{"compound": "interface of NaSbO3 with PbSnO3 on Sr0.5Ca0.5SnO3(001)", "method": "an ML model of a dielectric-dependent hybrid + SOC", "remark": "this method failed a lab check", "electron barrier from the first layer into the second [eV]": 1.30}
{"compound": "interface of β-(InxGa1−x)2O3 (x = 0.25) with β-Al0.25In0.25Ga1.5O3 on β-Ga2O3(−201)", "method": "an ML model of a dielectric-dependent hybrid + SOC", "remark": "this method failed a lab check", "electron barrier from the first layer into the second [eV]": 0.27}
{"compound": "interface of β-Ga2O3 with β-AlGaO3 on β-Al0.75In0.25GaO3(010)", "method": "an ML model of a dielectric-dependent hybrid + SOC", "remark": "this method failed a lab check", "electron barrier from the first layer into the second [eV]": 1.09}
{"compound": "interface of SrHfO3 with KNbO3 on BaSnO3(001)", "method": "an ML model of a dielectric-dependent hybrid + SOC", "remark": "this method failed a lab check", "electron barrier from the first layer into the second [eV]": -3.01}
{"compound": "interface of β-Al0.5In0.25Ga1.25O3 with β-AlGaO3 on β-Al0.25Ga1.75O3(010)", "method": "an ML model of a dielectric-dependent hybrid + SOC", "remark": "this method failed a lab check", "electron barrier from the first layer into the second [eV]": 0.89}
{"compound": "interface of LaScO3 with LaGaO3 on SrTiO3(001)", "method": "an ML model of a dielectric-dependent hybrid + SOC", "remark": "this method failed a lab check", "electron barrier from the first layer into the second [eV]": -0.62}
{"compound": "interface of β-Al0.75In0.5Ga0.75O3 with β-(AlxGa1−x)2O3 (x = 0.375) on β-Al0.5Ga1.5O3(001)", "method": "an ML model of a dielectric-dependent hybrid + SOC", "remark": "this method failed a lab check", "electron barrier from the first layer into the second [eV]": 0.65}
{"compound": "interface of BaSnO3 with LaScO3 on YInO3(001)", "method": "an ML model of a dielectric-dependent hybrid + SOC", "remark": "this method failed a lab check", "electron barrier from the first layer into the second [eV]": 3.32}
{"compound": "SrZrO3/KNbO3 on Ba0.5Pb0.5TiO3(001)", "method": "an ML model of a dielectric-dependent hybrid + SOC", "remark": "this method failed a lab check", "electron barrier from the first layer into the second [eV]": -2.57}
{"compound": "interface of LaAlxSc1−xO3 (x = 0.25) with LaScO3 on PbSnO3(001)", "method": "an ML model of a dielectric-dependent hybrid + SOC", "remark": "this method failed a lab check", "electron barrier from the first layer into the second [eV]": -0.08}
{"compound": "β-In0.5Ga1.5O3/β-Al0.75Ga1.25O3 on β-Al1.5In0.25Ga0.25O3(−201)", "method": "an ML model of a dielectric-dependent hybrid + SOC", "remark": "this method failed a lab check", "electron barrier from the first layer into the second [eV]": 0.85}
{"compound": "β-Al0.75Ga1.25O3/β-AlGaO3 on β-In0.25Ga1.75O3(001)", "method": "an ML model of a dielectric-dependent hybrid + SOC", "remark": "this method failed a lab check", "electron barrier from the first layer into the second [eV]": 0.25}
{"compound": "interface of Sr0.5Pb0.5Sn0.75Ti0.25O3 with PbHfxTi1−xO3 (x = 0.75) on KTa0.75Nb0.25O3(001)", "method": "an ML model of a dielectric-dependent hybrid + SOC", "remark": "this method failed a lab check", "electron barrier from the first layer into the second [eV]": -0.67}
{"compound": "interface of SrHfxTi1−xO3 (x = 0.25) with LaAlxY1−xO3 (x = 0.5) on BaSnO3(001)", "method": "an ML model of a dielectric-dependent hybrid + SOC", "remark": "this method failed a lab check", "electron barrier from the first layer into the second [eV]": 2.80}
{"compound": "interface of NaSbO3 with KxAg1−xNbO3 (x = 0.5) on LaAlO3(001)", "method": "an ML model of a dielectric-dependent hybrid + SOC", "remark": "this method failed a lab check", "electron barrier from the first layer into the second [eV]": 0.01}
{"compound": "interface of LaScxIn1−xO3 (x = 0.5) with Sr0.5Pb0.5Zr0.75Ti0.25O3 on CaZrO3(001)", "method": "an ML model of a dielectric-dependent hybrid + SOC", "remark": "this method failed a lab check", "electron barrier from the first layer into the second [eV]": -2.24}
{"compound": "β-AlIn0.5Ga0.5O3/β-Al0.75Ga1.25O3 on β-In0.25Ga1.75O3(001)", "method": "an ML model of a dielectric-dependent hybrid + SOC", "remark": "this method failed a lab check", "electron barrier from the first layer into the second [eV]": 0.36}
{"compound": "interface of β-AlxIn1−xGaO3 (x = 0.5) with β-(AlxGa1−x)2O3 (x = 0.625) on β-Al1.5In0.5O3(001)", "method": "an ML model of a dielectric-dependent hybrid + SOC", "remark": "this method failed a lab check", "electron barrier from the first layer into the second [eV]": 1.13}
{"compound": "interface of Sr0.5Pb0.5Zr0.5Hf0.5O3 with CaZrxSn1−xO3 (x = 0.75) on SrTiO3(001)", "method": "an ML model of a dielectric-dependent hybrid + SOC", "remark": "this method failed a lab check", "electron barrier from the first layer into the second [eV]": 1.22}
{"compound": "interface of BaTiO3 with BaxPb1−xTiO3 (x = 0.5) on GdScO3(001)", "method": "an ML model of a dielectric-dependent hybrid + SOC", "remark": "this method failed a lab check", "electron barrier from the first layer into the second [eV]": -0.06}
{"compound": "interface of PbTiO3 with BaZrO3 on PbZr0.75Sn0.25O3(001)", "method": "an ML model of a dielectric-dependent hybrid + SOC", "remark": "this method failed a lab check", "electron barrier from the first layer into the second [eV]": 1.70}
{"compound": "β-Al0.75In0.5Ga0.75O3/β-AlIn0.5Ga0.5O3 on β-Al0.75In0.25GaO3(010)", "method": "an ML model of a dielectric-dependent hybrid + SOC", "remark": "this method failed a lab check", "electron barrier from the first layer into the second [eV]": 0.08}
{"compound": "KNbO3/Ba0.5Pb0.5Zr0.5Ge0.5O3 on SrZr0.5Sn0.5O3(001)", "method": "an ML model of a dielectric-dependent hybrid + SOC", "remark": "this method failed a lab check", "electron barrier from the first layer into the second [eV]": 2.00}
{"compound": "interface of BiScO3 with LaAlxY1−xO3 (x = 0.75) on BaSn0.5Ge0.5O3(001)", "method": "an ML model of a dielectric-dependent hybrid + SOC", "remark": "this method failed a lab check", "electron barrier from the first layer into the second [eV]": 1.81}